Estimates, from a fitted model

Columns: ML-estimated Young's modulus [GPa]; ML-estimated melting point T_m [kelvin]; ML-estimated bulk modulus [GPa]; ML-estimated shear modulus [GPa]
Bi2Sc3, 90 1928 71 35.4
Sc0.43La0.57B1.97, 310 2324 149 135
EuCo3, 100 1289 99 36.6
Sc6As2Ru, 120 1828 86 46.4
Ti0.92Si0.08N, 440 2793 296 182
AlIr2NbO8, 280 1735 264 105
Ni0.2Mn0.8S, 80 1413 67 30.8
Nb3S8Zn, 80 1479 74 31.8
AlCTe3, 35 805 26.7 13.7
Zr9Nb6H4C13N8, 350 2292 210 139
CrN0.9215O0.0485, 420 2194 267 176
Nb0.588Zr0.392Ti0.98V0.04N2, 420 2797 279 172
C9NV8Zr2, 400 2617 245 169
O6RbSeV [P212121], 52 869 34.5 20.1
F6GaNa3, 63 1162 47.9 25.7
Al2CrAs2, 110 1446 77 44.7